Properties predicted by machine learning for real and hypothetical materials.

Task: estimate the ML-r2SCAN result for Li$_6$Zn$_2$Co$_2$Ag$_6$Ge$_5$ in No. 146.
Answer: Re(ε) at 633 nm -1.5

Q: What does ML-r2SCAN give for ScRhS$_3$ in No. 62?
A: The electron effective mass along [001] is 1.39 m₀.

Task: estimate the ML-r2SCAN with spin–orbit coupling result for La$_3$BiS$_6$ in No. 36.
Answer: E$_g$ (r2SCAN+SOC) 1.62 eV

Task: estimate the ML-r2SCAN result for PtAlO$_2$ in No. 166.
Answer: shear-wave speed c$_s$ 3.46 km s⁻¹